In place of calculations or measurements, all entries below give a machine-learned model's estimate of what the named method would yield. Some random noise has been added.

Note that the surrogate r²SCAN+rVV10 relaxed separation work for gold(111) deposited over 9.7 atoms of oxygen per square nanometre on Ti-ended Ti<sub>2</sub>SC(0001) (remark: this method has passed no lab check, and failed one on pairs that react) is 0.4 J/m2.
Modelling copper(001) in contact with vanadium pentoxide (001) across an interface containing 9.8 atoms of fluorine per square nanometre (remark: not checked against measurements) with surrogate r2SCAN, one finds that the interfacial work of separation (both surfaces relaxed, impurity retained by the one that binds it more strongly) is 0.09 J/m2.
The predicted relaxed separation work for disilicon dinitride oxide (110) covered first with boron at an areal density of 6.9 nm^-2 and then with platinum(001) (remark: this method failed its lab check), using surrogate r²SCAN+rVV10, is about 2.33 J/m2.
Going by surrogate r2SCAN, the work of adhesion (energy per area to part the interface into relaxed surfaces, leaving the impurity where the energy is lower) for a layer of silver(111) on a substrate of lanthanum oxyorthosilicate (-101) with 7.6e14 atoms/cm² of chlorine sandwiched between them (remark: not checked against measurements) should be about 0.5 J/m2.
